crystal	space group	case	functional	remark	result
Ru(0001)/Mo-terminated MoB2(0001) interface	-	-	ML-r2SCAN+rVV10	this method failed a lab check	work of separation 5.71 J/m2
InAs/In0.3125Al0.625Ga0.0625As0.375Sb0.625 heterostructure on a (110) InAs substrate	-	-	ML-HSE06 with spin–orbit coupling	this method failed a lab check	conduction band discontinuity ΔE_c (positive if higher in In0.3125Al0.625Ga0.0625As0.375Sb0.625) 1.12 eV
Ce2OBr4	C2/c, monoclinic	-	ML-r2SCAN+U	-	estimated band gap 1.81 eV
Bi2VO2Se2	R-3m, rhombohedral	(10-11) facet	ML-r²SCAN	-	valence band maximum below the vacuum level 3.96 eV
amorphous N0.53Hf0.3H0.11C0.06 (density 2.658 g/cm³)	-	-	ML-r2SCAN+rVV10	a learned potential made the glass	per-atom formation energy -1.43 eV atom⁻¹
Pm-3m YbHg(110) on F-43m BiN(110)	-	-	ML-r2SCAN+rVV10 with HSE06 band edges	this method failed a lab check	n-SBH -0.34 eV
ZnS	P63mc, hexagonal	Co dopant on a S site	ML-HSE06	further charges may be stable	(0/1−) thermodynamic transition level above the valence band edge 2.52 eV
K8LiBi3Au4	C2/m, monoclinic	-	ML-r²SCAN	-	effective mass (holes) 2.17 m_e
La3Ga4B3S15	Cccm, orthorhombic	-	ML-r2SCAN+rVV10	-	isotopically pure average lattice thermal conductivity at 300 K (r2SCAN, BTE) 1.87 W m-1 K-1
AlTi2O5	C2/m, monoclinic	-	ML-r²SCAN	-	estimated band gap 0.00 eV
Al0.1875Ga0.8125As0.75P0.25/InxGa1−xP (x = 0.75) heterostructure on a (110) GaAs substrate	-	-	ML-HSE06 with spin–orbit coupling	this method failed a lab check	conduction band discontinuity ΔE_c (positive if higher in In0.75Ga0.25P) -0.23 eV
CaP2S6	C2/c, monoclinic	-	ML-r2SCAN+rVV10	-	bulk modulus B_0 26.0 GPa
CaTa2F12	P-1	-	ML-r2SCAN+rVV10	-	modulus of rigidity (G) 11.1 GPa
amorphous Co0.76B0.2W0.04	-	-	ML-r²SCAN	a learned potential made the glass	per-atom formation energy 0.06 eV atom⁻¹
Ti2Pd9Zn	P4/mmm, tetragonal	-	ML-r²SCAN	-	formation enthalpy -0.57 eV atom⁻¹
SrZrxTi1−xO3 (x = 0.75)/LaInO3 heterostructure on a (001) BaSnO3 substrate	-	-	an ML model of a dielectric-dependent hybrid with spin–orbit coupling	this method failed a lab check	conduction band discontinuity ΔE_c (positive if higher in LaInO3) 0.45 eV